1. Mn7FeCo8Ge3 (P3m1): ML-r²SCAN modulus of rigidity 110 GPa
2. AgNa₃O₈Te₂ (#166): ML-r²SCAN modulus of rigidity 25.2 GPa